In place of calculations or measurements, all entries below give a machine-learned model's estimate of what the named method would yield. Some random noise has been added.

Property: segregation energy per atom (most stable interface position minus a position inside the semiconductor); system: interstitial Hf placed at the BeAu-on-Si(111) interface (remark: an idealized interface); ML-r2SCAN value: -2.06 eV.
For the Ni/Si(001) interface with one Pt atom in an interstitial position (remark: an idealized interface), the ML-r2SCAN interfacial dopant segregation energy is -1.9 eV.
The ML-r2SCAN functional places the segregation energy (negative when the best interface site is more stable than a site inside the semiconductor) for an interface between Ni2Ga3 and Si(110) containing Be at a site normally held by Si (remark: an idealized interface) at -2.10 eV.
The best-site segregation energy (interface minus semiconductor interior) obtained with ML-r2SCAN for an extra Hf atom between lattice sites at an interface site in the FeGe (FeSi type)/Ge(110) stack (remark: an idealized interface) is -4.0 eV.
The entry for the Na/Si(001) heterointerface hosting a single Zn atom replacing Si (remark: an idealized interface) records the ML-r2SCAN segregation energy per dopant atom as about -1.7 eV.
If ML-r2SCAN is used for an extra B atom between lattice sites where ZrNi2Ga meets Ge(110) (remark: an idealized interface), the resulting interface segregation energy (referenced to the dopant inside the semiconductor, negative if the best interface site attracts it) is -4.2 eV.
ML-r2SCAN solute segregation energy (energy with the dopant at its preferred interface site less that with it in the semiconductor) for an interface between CoSi2 and Si(111) containing Zn at a site normally held by Si (remark: an idealized interface): about -1.1 eV.
For a single Ag interstitial at the Ta/Si(110) interface (remark: an idealized interface), the ML-r2SCAN segregation energy (minimum dopant energy over interface sites minus its energy within the semiconductor) is -2.8 eV.
Turning to a single Al atom replacing Si at an interface site in the HfMo2/SiGe(001) stack (remark: an idealized interface), the ML-r2SCAN minimum segregation energy (interface minus semiconductor interior, at the most favourable site) amounts to about -0.7 eV.
At the ML-r2SCAN level, the segregation energy (energy change on moving the dopant from inside the semiconductor to its most stable interface site) for one Cl atom in an interstitial position at the amorphous TiO2/Si(001) interface (remark: an idealized interface; a learned potential made the glass) is -4.3 eV.
